Estimates, from a fitted model

ML-estimated band gap [eV]:
TiNa₂O₃: 4.2
Cs₃.₆K₀.₄HgSe₄HO₀.₅: 1.7
InTlO₂: 2.4
V₂SO₄: 1.1
Lu₀.₁₈Tb₀.₈₂VO₄: 3.6
NaInCl₄O₁₂: 6.1
Sr₃Fe₀.₅Sc₁.₅O₅Cl₂: 2.9
KCa4Nd3O9: 5.2
ZnW0.65Mo0.35O4 (P2/c): 3.3
Cs0.2Rb0.8Br: 6.8
Sr₁.₉₄Ba₀.₀₆CaMoO₆: 2.7
Mn0.02Pb0.98Te0.55Se0.35S0.1: 0.31
Sn₃Sr₄S₁₀ (I4/mmm): 1.8
Te₀.₉₅S₀.₀₅ (P3₁21): 0.40
NiSeO1.2S1.8 (Pnma): 1.6
TaCsN₂: 2.5